# Neural-network predictions

Crystal  Space group  System  Theory  RPBE-calculated oxygen adsorption energy ΔE_O* [eV]
As2 Cs1 Rh2  I4/mmm, tetragonal  (101) face  ML-RPBE  0.39